Machine-learning estimates, not calculations

{"compound": "monoclinic TiO(201)/tetragonal Ti₄O₅(101)", "method": "ML-r²SCAN+rVV10", "work per unit area to separate the interface into two free surfaces [J m⁻²]": 2.54}
{"compound": "Fd-3m LaNi2(100) on I4/mcm Mo5Ge3(100)", "method": "ML-r²SCAN+rVV10", "work per unit area to separate the interface into two free surfaces [J m⁻²]": 2.56}
{"compound": "Fm-3m Al(110) on Fddd TiSi2(001)", "method": "ML-r²SCAN+rVV10", "work per unit area to separate the interface into two free surfaces [J m⁻²]": 2.32}
{"compound": "trigonal Ti₂O(101̄0)/cubic ZrRu(110)", "method": "ML-r²SCAN+rVV10", "work per unit area to separate the interface into two free surfaces [J m⁻²]": 4.2}